Machine-learning estimates, not calculations

We ran ML-predicted DFT (r2SCAN) on interstitial Fe diffusion in β-silicon nitride (+2 charge state) and found that its migration barrier is 0.35 eV. When Mg migration by the interstitial mechanism in ZrO2 (space group P42/nmc) (tetragonal, charge +2) is calculated with surrogate DFT (r2SCAN), the migration barrier is 2.03 eV. We ran ML-DFT (r2SCAN) on interstitial Ge diffusion in garnet YAG (+4 charge state) and found that its migration barrier is 1.35 eV. When interstitial Fe diffusion in gallium arsenide (neutral) is calculated with estimated hybrid DFT (HSE06), the migration barrier is 0.53 eV. We ran surrogate DFT (r2SCAN) on interstitial Au diffusion in indium phosphide (-1 charge state) and found that its migration barrier is 0.77 eV. We ran estimated hybrid DFT (HSE06) on interstitial Br diffusion in zincblende boron nitride (+1 charge state) and found that its migration barrier is 2.78 eV. We ran estimated DFT (r2SCAN) on V<sub>Co</sub>-mediated Ca<sub>Co</sub> diffusion in hcp cobalt and found that its migration barrier is 1.3 eV. We ran surrogate hybrid DFT (HSE06) on V<sub>Si</sub>-mediated Ta<sub>Si</sub> diffusion in silicon (+1 charge state) and found that its migration barrier is 2.08 eV. When interstitial Ru diffusion in zinc oxide (+1 charge state) is calculated with ML-predicted DFT (r2SCAN), the migration barrier is 0.82 eV. When Sr migration by the interstitial mechanism in LaAlO3 (space group R-3c) (rhombohedral, charge +2) is calculated with estimated DFT (r2SCAN), the migration barrier is 1.63 eV. We ran ML-estimated DFT (r2SCAN) on interstitial As diffusion in rutile germanium dioxide (+1 charge state) and found that its migration barrier is 0.61 eV. When interstitial Mn diffusion in zincblende boron arsenide (+1 charge state) is calculated with surrogate DFT (r2SCAN), the migration barrier is 1.97 eV.